Properties predicted by machine learning

Sr₂Pt₂Au₃ in C2/m
functional: ML-r²SCAN
Debye-averaged speed of sound: 1.68 km s⁻¹

Ni8Si in I4/mmm
functional: ML-r²SCAN
Debye-averaged speed of sound: 3.78 km s⁻¹

Zr6Al27Ga2Ir17 in Amm2
functional: ML-r²SCAN
Debye-averaged speed of sound: 3.30 km s⁻¹

Au₄PS₃ in I4/mmm
functional: ML-r²SCAN
Debye-averaged speed of sound: 1.55 km s⁻¹

LaY₃Rh₁₂C₁₂ in R3̄
functional: ML-r²SCAN
Debye-averaged speed of sound: 3.26 km s⁻¹

Co₄Te in Fdd2
functional: ML-r²SCAN
Debye-averaged speed of sound: 2.32 km s⁻¹

Ca₂Ag₃Al in P6₃/mmc
functional: ML-r²SCAN
Debye-averaged speed of sound: 2.59 km s⁻¹

NaPu₂CuF₁₁ in C2/m
functional: ML-r2SCAN+U
Debye-averaged speed of sound: 2.18 km s⁻¹

YInGa₄S₉ in P4̄n2
functional: ML-r2SCAN+rVV10
Debye-averaged speed of sound: 2.85 km s⁻¹

BaMnSe₃ in P6₃/mmc
functional: ML-r2SCAN+rVV10
Debye-averaged speed of sound: 1.87 km s⁻¹

Sr₂Ag in C2/m
functional: ML-r2SCAN+rVV10
Debye-averaged speed of sound: 1.76 km s⁻¹

CaIn₇ in Fm3̄m
functional: ML-r²SCAN
Debye-averaged speed of sound: 1.47 km s⁻¹

V₉Zn₈In₂Sn in P3m1
functional: ML-r²SCAN
Debye-averaged speed of sound: 3.12 km s⁻¹

Ca₂NiRh₄Ge₃ in P4̄m2
functional: ML-r²SCAN
Debye-averaged speed of sound: 2.68 km s⁻¹

TaCo₁₂Si₆Ni₄Ge₂W₃ in Amm2
functional: ML-r²SCAN
Debye-averaged speed of sound: 3.70 km s⁻¹

Cu₃SrIrO₆ in R3̄c
functional: ML-r²SCAN
Debye-averaged speed of sound: 2.54 km s⁻¹

Sc₇AsS₅ in Cmcm
functional: ML-r²SCAN
Debye-averaged speed of sound: 4.24 km s⁻¹

ZrYS₂ in P4/mmm
functional: ML-r²SCAN
Debye-averaged speed of sound: 3.56 km s⁻¹

Ag₂Au₃Zn in R3̄m
functional: ML-r²SCAN
Debye-averaged speed of sound: 1.54 km s⁻¹

Mg₂MnSc₃S₈ in C2/m
functional: ML-r²SCAN
Debye-averaged speed of sound: 3.43 km s⁻¹

SrDy₂S₄ in Pnma
functional: ML-r²SCAN
Debye-averaged speed of sound: 2.85 km s⁻¹

La₂AuCu₃In₄ in P4̄m2
functional: ML-r²SCAN
Debye-averaged speed of sound: 1.96 km s⁻¹

K₃NO₄ in Pnma
functional: ML-r²SCAN
Debye-averaged speed of sound: 2.99 km s⁻¹

Ac₅Se₂ in C2/c
functional: ML-r²SCAN
Debye-averaged speed of sound: 1.63 km s⁻¹

Ti₄Ta₃Mn in Im3̄m
functional: ML-r²SCAN
Debye-averaged speed of sound: 2.19 km s⁻¹

Au₂TaF₃ in Pm
functional: ML-r²SCAN
Debye-averaged speed of sound: 1.43 km s⁻¹

Zr₂Tc₃W in R3̄m
functional: ML-r²SCAN
Debye-averaged speed of sound: 2.47 km s⁻¹

Ba₄₂Tm₃Zn₉Ga₇Ru in C2
functional: ML-r²SCAN
Debye-averaged speed of sound: 1.43 km s⁻¹

Ba₂Ru₂Sn₃ in C2/m
functional: ML-r²SCAN
Debye-averaged speed of sound: 2.20 km s⁻¹

NaLi₁₀Pa₂Cr₃O₁₅ in Cm
functional: ML-r²SCAN
Debye-averaged speed of sound: 3.88 km s⁻¹

La₂Te₃ in Fddd
functional: ML-r2SCAN+rVV10
Debye-averaged speed of sound: 1.87 km s⁻¹

Mn₂Ga₉Zn in P4/mmm
functional: ML-r²SCAN
Debye-averaged speed of sound: 2.30 km s⁻¹